Estimated by a model fitted to DFT

crystal & functional & remark & ideal work of separation (W_sep) [J m-2] \\
\hline
NbTe2(10-1) on a Ru7B3(10-10) substrate & estimated r²SCAN+rVV10 & - & 2.18 \\
NbB(111) on an Au2O3(010) substrate & estimated r²SCAN+rVV10 & this method failed a lab check: work of separation & 4.74 \\